Surrogate-model predictions

1. Li$_2$Se (111) [Fm$\bar{3}$m] deposited on Al$_2$O$_3$ (0001) [R$\bar{3}$c]: surrogate r2SCAN+rVV10 separation work 1.39 J/m²
2. F-43m Li2AgSb(100) on Pm-3m BaSnO3(100): surrogate r2SCAN+rVV10 separation work 1.88 J/m²
3. P213 CoSi(110) on Pm-3m Ca3BiN(110): surrogate r2SCAN+rVV10 (remark: this method failed a lab check: work of separation) separation work 1.48 J/m²
4. Fe (111) [Im$\bar{3}$m] deposited on LaSn$_3$ (110) [Pm$\bar{3}$m]: surrogate r2SCAN+rVV10 separation work 2.67 J/m²
5. CoPt (100) [P4/mmm] deposited on NaCl (110) [Fm$\bar{3}$m]: surrogate r2SCAN+rVV10 (remark: this method failed a lab check: work of separation) separation work 0.93 J/m²
6. MoN (10$\bar{1}$1) [P6$_3$mc] deposited on Ta$_2$B (101) [I4/mcm]: surrogate r2SCAN+rVV10 separation work 5.36 J/m²
7. Fm-3m Ca(110) on P21/c LaTaO4(100): surrogate r2SCAN+rVV10 (remark: this method failed a lab check: work of separation) separation work 1.47 J/m²
8. P63/mmc MoS2(0001) on Fm-3m KH(110): surrogate r2SCAN+rVV10 separation work 0.31 J/m²
9. HfMo$_2$ (100) [Fd$\bar{3}$m] deposited on Ti$_2$O (0001) [P$\bar{3}$m1]: surrogate r2SCAN+rVV10 separation work 4.74 J/m²
10. NbGa$_3$ (101) [I4/mmm] deposited on PtSn$_2$ (111) [Fm$\bar{3}$m]: surrogate r2SCAN+rVV10 separation work 1.89 J/m²
11. C-terminated Ti$_3$AlC (001) covered by Sr (111): surrogate r2SCAN+rVV10 (remark: this method has passed no lab check, and failed one on pairs that react) ideal work of separation (W$_{sep}$) 1.44 J/m²
12. TmAu (100) [Pm$\bar{3}$m] deposited on ZnTe (110) [F$\bar{4}$3m]: surrogate r2SCAN+rVV10 (remark: this method failed a lab check: work of separation) separation work 1.72 J/m²
13. CuAl (10$\bar{1}$) [C2/m] deposited on Y$_6$WO$_{12}$ (10$\bar{1}$1) [R$\bar{3}$]: surrogate r2SCAN+rVV10 (remark: this method failed a lab check: work of separation) separation work 1.95 J/m²
14. baddeleyite-structured HfO$_2$ (001) covered by Y (0001): surrogate r2SCAN+rVV10 (remark: this method failed a lab check: a work of adhesion's change between two substrates) ideal work of separation (W$_{sep}$) 2.34 J/m²
15. SrO-terminated SrTiO$_3$ (001) covered by Ca (111): surrogate r2SCAN+rVV10 (remark: this method failed a lab check: a work of adhesion's change between two substrates) ideal work of separation (W$_{sep}$) 0.62 J/m²
16. CuAu (110) [P4/mmm] deposited on ScF$_3$ (110) [Pm$\bar{3}$m]: surrogate r2SCAN+rVV10 (remark: this method failed a lab check: work of separation) separation work 0.42 J/m²